# Estimates from a network trained on simulations for real and hypothetical materials

At the ML-r²SCAN level, CsKSnO3 in Cmcm (at 300 K) shows a lattice contribution to thermal conductivity in the isotopically pure limit of 1.96 W/(m K).